At the ML-r²SCAN level, monoclinic Co2 Ge1 La1 Sn1 (P2₁/m) shows a Drude plasma frequency of 2.2 eV.
At the ML-r²SCAN level, monoclinic Hf2 Mo1 S4 (C2/m) shows a Drude plasma frequency of 2.6 eV.
According to ML-r²SCAN, Ba3PtGa (C2/m) has a Drude plasma frequency of 1.9 eV.
At the ML-r²SCAN level, cubic Bi1 Sn1 V1 (F-43m) shows a Drude plasma frequency of 2.0 eV.
At the ML-r²SCAN level, orthorhombic Ge3 Mg2 Sr2 (Cmcm) shows a Drude plasma frequency of 1.8 eV.
According to ML-r²SCAN, orthorhombic Co1 Ge1 Hf1 (Pnma) has a Drude plasma frequency of 2.0 eV.
According to ML-r²SCAN, WAg2In (Fm-3m) has a Drude plasma frequency of 5.0 eV.
According to ML-r²SCAN, cubic C1 Ga1 Tb3 (Pm-3m) has a Drude plasma frequency of 0.9 eV.
At the ML-r²SCAN level, monoclinic Cd8 Co3 Fe1 Ir1 Zr2 (C2/m) shows a Drude plasma frequency of 2.4 eV.
According to ML-r²SCAN, tetragonal B2 C1 Cu2 Yb1 (I4/mmm) has a Drude plasma frequency of 3.7 eV.
According to ML-r²SCAN, monoclinic Au1 Co6 Ge1 Pt3 Si1 (P2₁/m) has a Drude plasma frequency of 4.0 eV.
According to ML-r2SCAN+rVV10, cubic Au1 Bi1 In1 (F-43m) has a Drude plasma frequency of 6.8 eV.
At the ML model of the bands' velocities (r2SCAN, with PBEsol's spin-orbit correction) level, monoclinic Al2 Cu1 Pt3 (P2₁/m) shows a r2SCAN plasma frequency of 5.1 eV.
At the ML-r²SCAN level, Mo4SiCSb (Cmcm) shows a Drude plasma frequency of 3.7 eV.
At the ML-r²SCAN level, tetragonal Bi2 Pd7 Sn1 (I4/mmm) shows a Drude plasma frequency of 4.5 eV.
According to ML-r²SCAN, tetragonal Ni9 Si2 Sn1 (I4₁/amd) has a Drude plasma frequency of 2.7 eV.
At the ML-r²SCAN level, cubic Mn1 Ni1 Si1 Sn1 (F-43m) shows a Drude plasma frequency of 5.4 eV.
According to ML-r2SCAN, from the Fermi surface, Y5AsS4 (I4/mmm) has a ⟨ω_p⟩ of 5.6 eV.
At the ML-r²SCAN level, rhombohedral Mg1 Pt2 Sn4 Zn14 Zr3 (R-3m) shows a Drude plasma frequency of 3.2 eV.
At the ML-r²SCAN level, orthorhombic Ir6 Rh5 V1 (Immm) shows a Drude plasma frequency of 5.4 eV.
According to ML-r²SCAN, orthorhombic Ti1 W2 (Fmmm) has a Drude plasma frequency of 5.9 eV.
At the ML-r²SCAN level, orthorhombic Ba6 Fe10 Ni7 Pd6 (Amm2) shows a Drude plasma frequency of 2.0 eV.
According to ML-r²SCAN, cubic Al1 Co1 Pt1 Sc1 (F-43m) has a Drude plasma frequency of 4.0 eV.
According to ML-r2SCAN+rVV10, monoclinic Bi2 Mo3 Te3 (C2/m) has a Drude plasma frequency of 1.6 eV.
According to ML-r²SCAN, La8Al2NiAg (R3m) has a Drude plasma frequency of 1.8 eV.
According to ML-r²SCAN, hexagonal Ba3 Ga3 Mn9 Ni12 Ta1 (P6₃/mmc) has a Drude plasma frequency of 2.1 eV.
At the ML-r²SCAN level, trigonal Al2 Cu1 Zn6 (P-3m1) shows a Drude plasma frequency of 7.3 eV.
According to ML-r²SCAN, tetragonal Ba1 Fe2 Mn2 (P4/nmm) has a Drude plasma frequency of 2.3 eV.
According to ML-r2SCAN, from the Fermi surface, CaGdSc4O8 (Pmn21) has a ⟨ω_p⟩ of 1.6 eV.
According to ML-r²SCAN, tetragonal As1 Pt2 Rh6 Y2 (I4mm) has a Drude plasma frequency of 3.8 eV.
At the ML-r²SCAN level, monoclinic Ge1 Zn11 Zr1 (C2/m) shows a Drude plasma frequency of 4.8 eV.
At the ML-r²SCAN level, tetragonal Cu2 N1 O5 Sr2 (P4/mmm) shows a Drude plasma frequency of 2.2 eV.